These calculated values have been blurred a little, so none is exact

Calculations on the nearest-neighbour configuration of O substituting for N and Ge occupying one Ga site in wurtzite GaN with approximate HSE06 yield a defect-pair binding energy for Ge_Ga(+1) + O_N(+1) + 2 e⁻ → Ge_Ga–O_N(0) of 0.24 eV.

With approximate HSE06, we obtain for H at an interstitial site in the first coordination shell of Ga occupying one Ti site in rutile TiO2 (remark: sensitive to the host's soft mode) a binding energy (positive if they attract) (between neutral defects) of 2.94 eV.

Calculations on the first-neighbour pair formed by a single Sb atom replacing Si and P on the Si sublattice in diamond cubic Si with approximate HSE06 yield a charge-conserving binding energy for P_Si(+1) + Sb_Si(+1) + 2 e⁻ → P_Si–Sb_Si(0) of -0.24 eV.

With approximate HSE06, we obtain for the Si_Ga-H_i complex in zinc-blende GaP a binding energy associated with Si_Ga(+1) + H_i(-1) → Si_Ga–H_i(0) of 0.86 eV.

With approximate HSE06, we obtain for the Ti_Hf-V_Hf pair in monoclinic HfO2 in P21/c (remark: some electrons of Ti_Hf–v_Hf(-5) may be the host's own; Ti_Hf–v_Hf(-5) may not be converged; Ti_Hf–v_Hf can rearrange into a lower defect; v_Hf(-4) may not be converged) a binding energy associated with Ti_Hf(-1) + v_Hf(-4) → Ti_Hf–v_Hf(-5) of -0.48 eV.

Calculations on a H atom at an interstitial site beside Si substituting for Al in zinc-blende AlAs in F-43m with approximate HSE06 yield a binding energy of the pair in charge state +2 of -0.4 eV.

With approximate HSE06, we obtain for a complex of S occupying one As site and the Ga monovacancy at nearest-neighbour separation in zinc-blende GaAs (remark: v_Ga can rearrange into a lower defect) an energy released by the reaction S_As(+1) + v_Ga(-3) → S_As–v_Ga(-2) of 1 eV.

Calculations on B in place of one C atom next to a Sc atom occupying a Si site in 4H-SiC in P63mc with approximate HSE06 (remark: B_C–Sc_Si can rearrange into a lower defect) yield a binding energy (attraction positive) for B_C(0) + Sc_Si(-1) → B_C–Sc_Si(-1) of 0.52 eV.

Calculations on La on the Ca sublattice paired with La occupying one Ca site at nearest-neighbour distance in CaF2 in Fm-3m with approximate HSE06 yield a binding energy at E_F = mid-gap of -0.25 eV.

With approximate HSE06, we obtain for C substituting for O paired with Ti replacing an Al atom in alpha-Al2O3 in R-3c a binding energy (positive if they attract) (C_O(-1) + Ti_Al(0) → C_O–Ti_Al(-1)) of 2.12 eV.

With approximate HSE06, we obtain for the F_O-V_O pair in zircon, ZrSiO4 (remark: the host may rearrange around F_O(-1)) a fixed-charge binding energy for F_O(-1) + v_O(0) → F_O–v_O(-1) of 0.3 eV.

With approximate HSE06, we obtain for the first-neighbour pair formed by N on the O sublattice and the N_O substitutional defect in monoclinic ZrO2 in P21/c an energy released by the reaction N_O(+1) + N_O(+1) → N_O–N_O(+2) of 3.36 eV.

With approximate HSE06, we obtain for Ga on Ge's site next to interstitial F in germanium a binding energy evaluated at the valence band's top of 0.49 eV.

With approximate HSE06, we obtain for the Al_Ga-V_Ga complex in β-Ga2O3 (remark: Al_Ga–v_Ga can rearrange into a lower defect; v_Ga can rearrange into a lower defect) a complex binding energy for total charge -3 of -0.04 eV.

With approximate HSE06, we obtain for Al replacing a C atom paired with Si on the C site in diamond an equilibrium binding energy at the conduction band's bottom of -3.65 eV.

With approximate HSE06, we obtain for a nearest-neighbor pair of a vacancy on the N site and C substituting for N in wurtzite AlN in P63mc a defect-pair binding energy for C_N(0) + v_N(+1) → C_N–v_N(+1) of -0.04 eV.

Calculations on C substituting for O paired with Ta in place of one Hf atom in HfZrO4 in Pc (an ordered alloy) with approximate HSE06 yield a stabilization energy of the pair in C_O(-2) + Ta_Hf(-1) → C_O–Ta_Hf(-3) of 0.24 eV.

With approximate HSE06, we obtain for silicon substituting for yttrium paired with silicon at an yttrium site in cubic Y2O3 in Ia-3 a reaction energy gain for Si_Y(+1) + Si_Y(+2) → Si_Y–Si_Y(+3) of 0.47 eV.

With approximate HSE06, we obtain for the Hf-on-Si substitution as a nearest neighbour of the Si monovacancy in α-quartz SiO2 (remark: Hf_Si–v_Si can rearrange into a lower defect) a binding energy (attraction positive) for Hf_Si(0) + v_Si(0) → Hf_Si–v_Si(0) of 2.18 eV.

Calculations on P on the S sublattice with a vacancy on the Mo sublattice as its nearest neighbour in 2H-MoS2 with approximate HSE06 (remark: P_S–v_Mo can rearrange into a lower defect) yield a complex binding energy for total charge -2 of 0.97 eV.

Calculations on a V_O vacancy beside lanthanum in place of one hafnium atom in hafnon, HfSiO4 with approximate HSE06 yield an energy lowering upon pairing, La_Hf(-1) + v_O(-2) → La_Hf–v_O(-3) of -0.13 eV.

With approximate HSE06, we obtain for the Ta_W-V_W complex in bulk 2H-WSe2 (remark: Ta_W–v_W(-3) may not be converged) a binding energy (positive if they attract) (Fermi level at the conduction band's bottom) of -0.14 eV.